Calculated results with some random noise added

When the first-neighbour pair formed by the O monovacancy and an interstitial H atom in rutile TiO2 is calculated with approximate HSE06 (remark: sensitive to the host's soft mode; the atom fills the vacancy), the binding energy (positive if they attract) (Fermi level at the host's own trapped electron's level) is 0.98 eV.